LaVO3 (lanthanum vanadite) (space group P-1, triclinic); ML-r2SCAN+U; E(VB) − E(VB−1) in the spin channel of the valence-band maximum: 0.010 eV
Ag2Cu2P (space group Ccc2, orthorhombic); ML-r2SCAN; interband contribution to ε_2 at 2 eV: 16.1